Estimated by a model fitted to DFT

| Crystal | System | Theory | Remark | 0/-1 thermodynamic level below the CBM [eV] |
|---|---|---|---|---|
| zinc-blende GaAs | In substituting for Ga paired with the Li_Ga substitutional defect at nearest-neighbour distance | ML-predicted HSE06 | shallow levels aren't counted | 1.26 |